crystal	method	specific interface energy γ<sub>i</sub> [J/m²]
BeCu/GaAs(110) metal-semiconductor junction	ML-r2SCAN meta-GGA	1.4
ErZn<sub>12</sub>/Si(110) metal-semiconductor junction, with segregated S	ML-r2SCAN meta-GGA	0.6
ErZn<sub>12</sub>/GaAs(001) metal-semiconductor junction	ML-r2SCAN meta-GGA	0.6
VAu<sub>2</sub>/InP(001) metal-semiconductor junction	ML-r2SCAN meta-GGA	0.6
Ti<sub>3</sub>Ir/AlN(10-10) metal-semiconductor junction	ML-r2SCAN meta-GGA	1.4
EuSi2 on CdS(0001)	ML-r2SCAN meta-GGA	-1.4
Hf<sub>2</sub>Ni/InAlP<sub>2</sub>(001) metal-semiconductor junction	ML-r2SCAN meta-GGA	-0.4
Zn/InGaP<sub>2</sub>(110) metal-semiconductor junction	ML-r2SCAN meta-GGA	0.5
YCu<sub>2</sub>/GaN(10-10) metal-semiconductor junction	ML-r2SCAN meta-GGA	0.0
ScGa2 on Cd2SeTe(110)	ML-r2SCAN meta-GGA	0.2
RuO<sub>2</sub>/N-terminated diamond(001) metal-semiconductor junction	ML-r2SCAN meta-GGA	1.9
NbPt<sub>2</sub>/CdTe(001) metal-semiconductor junction	ML-r2SCAN meta-GGA	1.2
IrSn2 on c-BN(001)	ML-r2SCAN meta-GGA	4.9
LaSi/3C-SiC(001) metal-semiconductor junction	ML-r2SCAN meta-GGA	1.7
LaC2 on ZnO(0001)	ML-r2SCAN meta-GGA	-2.9
Pd<sub>3</sub>Sn/ZnSe(001) metal-semiconductor junction	ML-r2SCAN meta-GGA	1.0